Estimated by a model fitted to DFT

Within ML-HSE06, the Re_Al–V_N complex in AlN (remark: shallow levels aren't counted) is found to have a (0/-) CTL above the VBM of 4.2 eV. Within ML-predicted HSE06, the Pd_C–H_i complex in 4H-SiC (remark: shallow levels aren't counted) is found to have a (2+/+) CTL above the VBM of 0.37 eV. Within ML-HSE06, the C_Hf–Nb_Hf complex in monoclinic HfO2 is found to have a binding energy Eb for C_Hf′′′′ + Nb_Hf′ ⇌ (C_Hf-Nb_Hf)′′′′′ (> 0 is attractive) of 0.03 eV. Interstitial Nb diffusion in θ-Al2O3 (space group #12) (q=+2) was studied in estimated r2SCAN, where its migration barrier equals 1.12 eV. Within estimated HSE06, Ga on O's site next to interstitial Cr in InGaZnO4 (space group P2/m) (an ordered alloy) is found to have a binding energy Eb for Ga_O^••••• + Cr_i^••• ⇌ (Ga_O-Cr_i)^•••••••• (> 0 is attractive) of -2.4 eV. The Zr–vacancy pair moving on the Si sublattice in Si (q=-1) was studied in surrogate HSE06, where its migration barrier equals 2.3 eV. The Ca_Zr–O_i complex in monoclinic ZrO2 was studied in ML-predicted HSE06, where its binding energy Eb for Ca_Zr^× + O_i^× ⇌ (Ca_Zr-O_i)^× (> 0 is attractive) equals 1.4 eV. Within ML-predicted HSE06, the K_i–Li_i complex in quartz (SiO2) (space group #154) (remark: shallow levels aren't counted) is found to have a (2+/0) CTL above the VBM of 5.03 eV. The Ga_i–Ga_i complex in GaN was studied in surrogate HSE06 (remark: shallow levels aren't counted), where its (2+/+) CTL above the VBM equals 2.78 eV.